Crystal	Space group	Functional	Remark	Result
InBiO₃	Pnma	ML-r²SCAN	-	r2SCAN-calculated ε_inf 5.8
amorphous Nb₂Zr₂O₉/GaN gate stack	-	ML-r2SCAN with hybrid band edges	a learned potential made the glass; this method failed a lab check	CBM of Nb₂Zr₂O₉ relative to GaN 0.9 eV